These calculated values have been blurred a little, so none is exact

HfO2 (Pca21), F_O substitutional defect next to a single C atom replacing O by approximate HSE06 (remark: the host may rearrange around C_O–F_O(+7); C_O–F_O(+7) may not be converged; the host may rearrange around C_O(+6); C_O(+6) may not be converged) -> binding energy (positive if they attract) (C_O(+6) + F_O(+1) → C_O–F_O(+7)) -1.83 eV
monoclinic ZrO2, Nb-on-Zr substitution directly beside substitutional C on the O site by approximate HSE06 -> energy released by the reaction C_O(-2) + Nb_Zr(0) → C_O–Nb_Zr(-2) 0.38 eV
hexagonal GaN, As on N's site next to B on Ga's site by approximate HSE06 -> binding energy evaluated at mid-gap 0.91 eV
silicon, Ge on Si's site next to interstitial N by approximate HSE06 -> complex binding energy, Ge_Si(0) + N_i(-1) → Ge_Si–N_i(-1) -0.22 eV
alpha-Al2O3 (R-3c), nearest-neighbor pair of Ge substituting for Al and Cl replacing an O atom by approximate HSE06 -> defect-pair binding energy for Cl_O(+1) + Ge_Al(-1) → Cl_O–Ge_Al(0) 1.29 eV
wurtzite AlN, Sc substituting for Al next to a vacancy on the Al site by approximate HSE06 (remark: Sc_Al–v_Al can rearrange into a lower defect; v_Al can rearrange into a lower defect) -> neutral binding energy -0.06 eV